Estimates from a network trained on simulations for known or invented materials (not calculations):

Sb2(SO4)3 (space group P21/c), tin incorporated on the antimony sublattice (Sn_Sb), in the growth that favours it most
functional: ML-r2SCAN with HSE06 band edges
remark: further charges may be stable
formation energy (EF = Eg/2): 0.29 eV

ordered Cd0.5Zn0.5S (space group P-4m2), lithium incorporated on the zinc sublattice (Li_Zn)
functional: an ML model of the study of a defect (r2SCAN, against HSE06's band edges)
remark: further charges may be stable
defect formation energy for a midgap Fermi level, minimized over the allowed atomic chemical potentials: 0.10 eV

Y5ScN6 (space group C2/m), Sc vacancy, in the growth that favours it most
functional: ML-r2SCAN with HSE06 band edges
remark: further charges may be stable
formation energy (EF = Eg/2): 5.65 eV

BaLa2ZnSe4S (space group I4/mcm), barium vacancy (V_Ba), in the growth that favours it most
functional: ML-r2SCAN+rVV10 with HSE06 band edges
remark: further charges may be stable
formation energy (EF = Eg/2): 0.93 eV

RbAlSiO4 (space group Pna21), hydrogen interstitial defect (H_i), in the growth that favours it most
functional: ML-r2SCAN with HSE06 band edges
remark: further charges may be stable
formation energy (EF = Eg/2): 1.29 eV

AgCu2PS4 (space group Pmn21), magnesium incorporated on the copper sublattice (Mg_Cu), in the growth that favours it most
functional: ML-r2SCAN with HSE06 band edges
remark: further charges may be stable
formation energy (EF = Eg/2): 1.27 eV

Ca5W2N7 (space group P-1), Ca vacancy, in the growth that favours it most
functional: ML-r2SCAN with HSE06 band edges
remark: further charges may be stable
formation energy (EF = Eg/2): 1.31 eV

ordered Cd0.8Zn0.2Te (space group R3m), sodium incorporated on the zinc sublattice (Na_Zn)
functional: an ML model of the study of a defect (r2SCAN+rVV10, against HSE06's band edges, with one trapped carrier's self-interaction removed)
remark: further charges may be stable
defect formation energy for a midgap Fermi level, minimized over the allowed atomic chemical potentials: 0.18 eV